Surrogate-model predictions

Q: What does ML-r2SCAN+rVV10 give for the NbIr(110)/BaB2Se6(001) interface (remark: this method failed a lab check: work of separation)?
A: The interfacial work of separation is 2.2 J/m².

Task: estimate the ML-r2SCAN+rVV10 result for the Ni(111)/Zr(0001) interface.
Answer: interfacial work of separation 4.8 J/m²

Task: estimate the ML-r2SCAN+rVV10 result for LaGaO3(120) covered by Nb(110) (remark: this method failed a lab check: a work of adhesion's change between two substrates).
Answer: interfacial work of separation 2.3 J/m²

Q: What does ML-r2SCAN+rVV10 give for the NbIr3(100)/SrNb4O6(001) interface?
A: The interfacial work of separation is 1.9 J/m².

Task: estimate the ML-r2SCAN+rVV10 result for the SrZnO2(001)/CuScO2(10-10) interface.
Answer: interfacial work of separation 2 J/m²

Task: estimate the ML-r2SCAN+rVV10 result for Fm-3m HoTe(100) on Fm-3m YSe(100).
Answer: interfacial work of separation 0.6 J/m²

Q: What does ML-r2SCAN+rVV10 give for the Al(100)/Dy2O2Te(101) interface (remark: this method failed a lab check: work of separation)?
A: The interfacial work of separation is 1 J/m².

Task: estimate the ML-r2SCAN+rVV10 result for the ScAl3(111)/NbGe2(0001) interface.
Answer: interfacial work of separation 3 J/m²